ML estimates for real and hypothetical materials (not calculations).

Calculations on crystalline Zr3Sc/a-Al2O3, with 2 interfacial O atoms per nm² with ML-DFT (r2SCAN) (remark: a learned potential made the glass) yield an ideal work of separation with unrelaxed surfaces of 3.68 J/m².